Formula, Symmetry, System, Theory, Remark, Result
W2TlNaO8, "C2, monoclinic", -, ML-r2SCAN, -, me* 2.03 m0
MgAl2HfN4, R-3m, -, ML-r2SCAN, without LO-TO splitting, top zone-centre optical mode 798 1/cm
amorphous Si16As14Te70 (at.%), -, -, an ML model of a learned potential, -, density 4.94 g/cc
ordered Ba1.5Ca0.5GaGe3P4, "P63/mmc, hexagonal", -, ML-r²SCAN+rVV10, without LO-TO splitting, top zone-centre optical mode 385 1/cm
ReW2C3, "R32, rhombohedral", (12-32) facet, ML-r2SCAN, -, work function 4.59 eV
interface between Au (111) and KBr (110), -, -, ML-r²SCAN+rVV10 with HSE06 band edges, -, Schottky barrier height for electrons 3.06 eV
NbGaSbO5, "P21/c, monoclinic", -, ML-r²SCAN+rVV10, -, estimated electronic band gap 0.50 eV
amorphous WO1.73N0.85, -, -, ML-r²SCAN+rVV10, a learned potential made the glass, Young's modulus of elasticity 79 GPa